Crystal  Symmetry  System  Functional  Remark  Result
CaLaFeVO₆  #7  -  ML-r²SCAN+U and HSE06  -  static relative permittivity 41.6
SrO₂(110)  #33  from the bulk band edges  ML-DFT-HSE06  -  valence band maximum below the vacuum level 5.21 eV
Ba₂In₂B₃N₃  #150  -  ML-DFT-r2SCAN  -  formation energy from the elements -1.02 eV per atom
ScCo  Pm-3m  -  ML-r²SCAN, quasi-harmonic to first order  -  mean linear thermal expansion coefficient at 300 K from r2SCAN 11.1 ppm/K
Cs₂MnTl₂ZnTe₂Se₂  #72  -  ML-r²SCAN+rVV10  without LO-TO splitting  ω_max(Γ) 227 cm^-1
calcium tungstate (112) (scheelite type) covered by nickel(111)  -  -  ML-r²SCAN+rVV10 with HSE06 band edges  -  electron Schottky barrier 1.42 eV
CaRu6P4  P-6m2  -  ML-DFT-r2SCAN  -  predicted E_gap 0.00 eV
Al₅Au₃(112)  #140  -  ML-DFT-r2SCAN  -  specific surface energy 0.94 J/m^2
Ti3NbZn7Pt14Au7  Cmmm  -  ML-DFT-r2SCAN  -  formation energy from the elements -0.57 eV per atom
Zn₈Se₇O  #5  -  ML-DFT-HSE06  -  formation energy from the elements -0.88 eV per atom
Y₄Pu₃  #12  -  ML-DFT-r2SCAN  -  predicted E_gap 0.00 eV
P63/mmc Ti(0001) on P-3m1 Pr2O3(0001)  -  -  ML-r²SCAN+rVV10  this method failed a lab check  work of separation 2.33 J/m^2